Formula & Space group & System & Functional & Remark & Result \\
\hline
Zn2ScN3 & Cmc21 & H_{i} defect & ML-HSE06 & further charges may be stable & (+1/0) charge transition level above the VBM 2.09 eV \\
Sb4PdS7 (31-1) surface & C2/m & from the bulk band edges & ML-r2SCAN & - & ionization potential (IP) 5.26 eV \\
C6H10N2S4 & Ibam & - & ML-r2SCAN+rVV10 & - & effective mass of a hole (m*h) 3.2 m_0 \\
4H SiC(0001)A covered by α-Zn2SiO4(11-20) & - & - & ML-r2SCAN+rVV10 with HSE06 band edges & - & valence band offset (Zn2SiO4 relative to SiC) -1.99 eV \\
RaB2S4 & P21/c & - & ML-r2SCAN & - & effective mass of a hole (m*h) 2.04 m_0 \\
ordered Cs0.5K1.5Li2BaNiAs2S2 (001) surface & Pmmn & - & ML-r2SCAN & - & surface energy σ 0.23 J m-2 \\
AlxGa1−xSb (x = 0.375)/AlAs1−xSbx (x = 0.5) heterostructure, pseudomorphic on InAs(001) & - & - & ML-HSE06 with spin–orbit coupling & this method failed a lab check & conduction band offset (AlAs0.5Sb0.5 relative to Al0.375Ga0.625Sb) -0.23 eV \\
FeSnSbO6 (110) surface & P42nm & from the bulk band edges & ML-r2SCAN+U & - & ionization potential (IP) 8.08 eV \\
ML Sb2Te3 on a NbC(100) electrode & - & - & ML-r2SCAN+rVV10 with HSE06 band edges & this method failed a lab check & ΦBn -0.37 eV \\
RbLiTeCl6 & P312 & - & ML-r2SCAN & - & optical dielectric constant calculated with r2SCAN 3.08 \\
Li3LaBi2 & P-3m1 & - & ML-r2SCAN+rVV10, quasi-harmonic to first order & - & αV/3 at 300 K (r2SCAN) 20.1 ×10⁻⁶ K⁻¹ \\
SrGa4O7 & Pmn21 & Mg on Ga's site & ML-HSE06 & further charges may be stable & (0/-1) charge transition level above the VBM 1.03 eV \\
WFe14Si (010) surface & Cmmm & - & ML-r2SCAN & - & workfunction 4.69 eV \\
Sr3Sc4SeO11 & Ibca & - & ML-r2SCAN & - & static dielectric constant κ 21.3 \\
2L-Sb4Te3Se3 & - & - & ML-r2SCAN+rVV10 & this method failed a lab check & work of separation W_sep 0.310 J m-2 \\
Na2Eu3AgAs3Se9 & P1 & (100) surface & ML-r2SCAN+rVV10 & - & ionization potential (IP) 3.82 eV \\
TaSi & Cmme & - & ML-PBEsol & - & electrical resistivity at 300 K 26.1 μΩ cm \\
Nb(110) on BaWO4(001) (scheelite structure) & - & - & ML-r2SCAN+rVV10 & this method failed a lab check & W_sep 1.42 J m-2 \\
YPS3 & Pnma & - & ML-r2SCAN+rVV10 and PBEsol+U & - & static dielectric constant κ 12.3 \\
CaAg7Ga5 (011) surface & Imm2 & - & ML-r2SCAN+rVV10 & - & surface energy σ 1.03 J m-2 \\
largely disordered La3Al/amorphous ZrO2 interface & - & - & ML-r2SCAN & a learned potential made the glass & work of separation W_sep without relaxation 4.07 J m-2 \\
P in the Al matrix (T = 400 K) & - & - & ML-r2SCAN & - & ΔG_seg (bulk → GB) -0.63 eV \\
BaTa2H6 (111) surface & Cc & - & ML-r2SCAN & - & surface energy σ 0.83 J m-2 \\
amorphous InAlZnOx (In:Al:Zn = 66:21:13) & - & - & ML-r2SCAN & a learned potential made the glass & total dielectric constant (electronic + ionic) 14.3 \\
ordered Sn0.75Si0.25Nb2Te4 & P-1 & - & ML-r2SCAN+rVV10 & - & E_f -0.49 eV atom⁻¹ \\
amorphous Co–Ga–P (66 at.% Co, 13 at.% Ga and 21 at.% P) & - & - & ML-r2SCAN & a learned potential made the glass & formation energy per atom (E_form) -0.15 eV atom⁻¹ \\
Ni3Ge/AlGaN2(000-1) interface & - & - & ML-r2SCAN with HSE06 band edges & this method failed a lab check & ΦBn 2.24 eV \\
trigonal CaCd2P2(10-11)/cubic HfO2(110) junction, lattice match 2 & - & - & ML-r2SCAN+rVV10 & this method failed a lab check & W_sep 1.04 J m-2 \\
Y4AlZn8Si & Pmmm & - & ML-r2SCAN & - & bulk modulus 80 GPa \\
Ag3Cr3TiS8 & I222 & Se_{S} defect, growth conditions most conducive to defect formation & ML-r2SCAN with HSE06 band edges & further charges may be stable & formation energy ΔEf with the Fermi level at the center of the bandgap 0.11 eV \\
CuHgBeAlTe4 & I-4 & Ag_{i} defect & an ML model of the study of a defect (r2SCAN, against HSE06's band edges) & further charges may be stable & defect formation energy at mid-gap under the most favorable growth conditions 1.53 eV \\
Y3Ac2Te & I4/mmm & (001) surface & ML-r2SCAN & - & surface energy σ 0.54 J m-2 \\